Within ML-r²SCAN+rVV10, the (10-10) surface of K6CoS4 (space group P63mc) is found to have an estimated surface bandgap Eg of 1.39 eV.

Within ML-r²SCAN, the In4 O7 Sr1(110) surface (space group C2/c, no. 15) is found to have an estimated surface bandgap Eg of 1.50 eV.

Within ML-r²SCAN+rVV10, the (0001) surface of Mg3N2 (space group P-3m1) is found to have an estimated surface bandgap Eg of 1.48 eV.

the Cl1 Na1 O4 S1 Zn1(130) surface (space group C2/c, no. 15) was studied in ML-r²SCAN, where its estimated surface bandgap Eg equals 4.84 eV.

Within ML-r²SCAN, the Ba3 In2 Mg5 O11(100) surface (space group F-43m, no. 216) is found to have an estimated surface bandgap Eg of 2.53 eV.

the La4 Na1 Ni1 O8(131) surface (space group Cmmm, no. 65) was studied in ML-r²SCAN+U, where its estimated surface bandgap Eg equals 1.62 eV.

Within ML-r²SCAN, the Bi1 Cu1 S3 Sr1(001) surface (space group P21/m, no. 11) is found to have an estimated surface bandgap Eg of 1.07 eV.

Within ML-r²SCAN, the Cs2 Ni1 O12 Pu3(10-17) surface (space group R-3m, no. 166) is found to have an estimated surface bandgap Eg of 0.56 eV.

Within ML-r²SCAN+U, the (100) surface of VF3 (space group C2/c) is found to have an estimated surface bandgap Eg of 0.93 eV.

Within ML-r²SCAN+rVV10, the Pb1 S3(10-1) surface (space group P21/m, no. 11) is found to have an estimated surface bandgap Eg of 0.41 eV.

the N12 Ni4 O1 P6(110) surface (space group I-43m, no. 217) was studied in ML-r²SCAN, where its estimated surface bandgap Eg equals 0.18 eV.

The (102) surface of SrFeF4 (space group I4/mcm) was studied in ML-r²SCAN+U, where its estimated surface bandgap Eg equals 2.82 eV.